Properties predicted by machine learning for known or invented materials (not calculations)

Formula	Symmetry	Theory	Estimated electronic band gap [eV]
NiHf₂Te₄	Cm	ML-HSE06	0.00
TlCr2VO8	C2/m	ML-HSE06	2.12
Cd₃SnBr₈	R3̄m	ML-HSE06	2.84
Rb3Zn2PdF9	P-3m1	ML-HSE06	3.72
HgGeO₃	R3̄c	ML-HSE06	1.35
Mg(OH)Cl	P6₃mc	ML-HSE06+D3	6.53
Ca2GaBiAs	P21/m	ML-HSE06	0.00
Y₂Sc₇In₇Ni₉O₃₃	Imma	ML-HSE06	3.39
MgSe	P4₂/mmc	ML-GW (G₀W₀@r²SCAN)	3.82
BaTi₄Se₉	C2	ML-GW (G₀W₀@r²SCAN)	1.19
EuPoONF₂	Pmm2	ML-HSE06	1.31
RaYAuS3	Cmcm	ML-G0W0 with spin-orbit coupling	2.78
V2SiO6	P-1	ML-HSE06	2.49
FeGeP30	P1	ML-G0W0 with spin-orbit coupling	1.34
C12H8AgN3O5	P-1	ML-HSE06	3.04
Ag₂₅I₈Br₁₂F₅	Pbcn	ML-HSE06	1.85
NaMn2NTe	P4mm	ML-HSE06	1.60
K5Ta(CN)8	P42/mnm	ML-HSE06	2.76
Li₅WSbSe₈	Fdd2	ML-HSE06	2.02
Ba₃HgMo₄O₁₆	P4̄	ML-HSE06	4.14
Cs₂K₄SrPuBr₁₂	Cmmm	ML-HSE06	2.11
Tl₆H₂CaSe₄Te	Pbcm	ML-HSE06	1.22
Cd₄SnAs₂Se₃	I4̄m2	ML-HSE06	0.62
TlAgScCl5	C2/c	ML-HSE06	4.09